Properties predicted by machine learning for real and hypothetical materials (not calculations)

Compound	Theory	Remark	Φ_Bn [eV]
Fm-3m ErSb(100) on P42/mnm ZnSb2O6(100)	ML-r2SCAN+rVV10 with HSE06 band edges	this method failed a lab check; 4f levels left out	-0.38
orthorhombic FeAl3Si2 (001) on a tetragonal La2Pd2O5 (100) substrate	ML-r2SCAN+rVV10 with HSE06 band edges	this method failed a lab check	0.63
fcc Cu (111) on a tetragonal Cu2ZnSiTe4 (001) substrate	ML-r2SCAN+rVV10 with HSE06 band edges	this method failed a lab check	0.37
Pm-3m RuAl(100) on R-3m BaTiF6(11-20)	ML-r2SCAN+rVV10 with HSE06 band edges	this method failed a lab check	0.48
monoclinic TaAs2 (20-1) on a monoclinic Al2O3 (100) substrate	ML-r2SCAN+rVV10 with HSE06 band edges	this method failed a lab check	3.85
tetragonal CuMnAs (110) on a hexagonal AlN (0001)A substrate	ML-r2SCAN+rVV10 with HSE06 band edges	this method failed a lab check	2.63
fcc Ag (110) on an orthorhombic Rb2ZnCl4 (001) substrate	ML-r2SCAN+rVV10 with HSE06 band edges	this method failed a lab check	1.84
α-Pt2Si (100) on an orthorhombic SrGa2Te4 (010) substrate	ML-r2SCAN+rVV10 with HSE06 band edges	this method failed a lab check	0.08
P21/m NbSe3(10-1) on Pmn21 Ag3AsS4(010)	ML-r2SCAN+rVV10 with HSE06 band edges	this method failed a lab check	0.58
C49 ZrSi2 (021) on a hexagonal AlN (10-10) substrate	ML-r2SCAN+rVV10 with HSE06 band edges	this method failed a lab check	2.47
orthorhombic BaPd (010) on a tetragonal MnO2 (100) substrate	ML-r2SCAN+rVV10 with HSE06 band edges	this method failed a lab check	0.28
fcc Pd (111) on a tetragonal BaTiO3 (100) substrate	ML-r2SCAN+rVV10 with HSE06 band edges	this method failed a lab check	0.53
tetragonal Ti5Se4 (100) on a trigonal BaZnO2 (10-10) substrate	ML-r2SCAN+rVV10 with HSE06 band edges	this method failed a lab check	0.80
hexagonal NiAs (10-11) on a hexagonal CrSi2 (10-10) substrate	ML-r2SCAN+rVV10 with HSE06 band edges	this method failed a lab check	1.14
fcc Co (111) on a cubic RbCl (100) substrate	ML-r2SCAN+rVV10 with HSE06 band edges	this method failed a lab check	2.31
cubic CoAl (110) on a cubic IrP3 (100) substrate	ML-r2SCAN+rVV10 with HSE06 band edges	this method failed a lab check	1.07
cubic LuMg (110) on a tetragonal BaCu2O2 (112) substrate	ML-r2SCAN+rVV10 with HSE06 band edges	this method failed a lab check	0.31
P63/mcm Zr5Ge3(10-10) on P4/nmm AcOBr(001)	ML-r2SCAN+rVV10 with HSE06 band edges	this method failed a lab check	0.83
fcc Ni (100) on a monoclinic BaBiO3 (111) substrate	ML-r2SCAN+rVV10 with HSE06 band edges	this method failed a lab check	-0.17
bcc Cr (110) on a cubic Bi4Si3O12 (100) substrate	ML-r2SCAN+rVV10 with HSE06 band edges	this method failed a lab check	2.24
I41/amd YSi2(001) on R-3m RbPrSe2(10-14)	ML-r2SCAN+rVV10 with HSE06 band edges	this method failed a lab check; 4f levels left out	1.01
cubic YbHg (110) on an orthorhombic Sn2S3 (001) substrate	ML-r2SCAN+rVV10 with HSE06 band edges	this method failed a lab check	0.36
Pm-3m ScPt3(111) on I4/mcm Ba3SiO5(001)	ML-r2SCAN+rVV10 with HSE06 band edges	this method failed a lab check	3.24
Pnma Cr3C2(001) on Cmce P(010)	ML-r2SCAN+rVV10 with HSE06 band edges	this method failed a lab check	0.23